Machine-learning estimates, not calculations

## 2H-tungsten(IV) sulfide, Be in an interstitial position adjacent to a C-for-S substitution
surrogate HSE06 results
complex binding energy (C_S^-1 + Be_i^+1 ⇌ (C_S-Be_i)^0, positive = bound): 3.32 eV

## diamond cubic elemental silicon, Mn in an interstitial position adjacent to H in an interstitial position
ML-HSE06 results
remark: shallow levels aren't counted
ε(+1/0) − Ev: 0.67 eV

## monoclinic ZrO2 in P21/c, Hf on Zr's site next to interstitial Mn
surrogate HSE06 results
remark: shallow levels aren't counted
ε(+4/+3) − Ev: 1.27 eV

## rhombohedral lanthanum aluminium oxide in R-3c, rhombohedral, Re-for-La substitution adjacent to a Li-for-Al substitution
estimated HSE06 results
remark: shallow levels aren't counted
ε(+4/+2) − Ev: 0.23 eV